Ca₃Co₄Ni (space group Pnnm, no. 58)
functional: ML-DFT (r2SCAN)
Debye temperature: 314 K

GdY₇O₁₂ (space group I2₁2₁2₁, no. 24)
functional: ML-DFT (r2SCAN)
Debye temperature: 472 K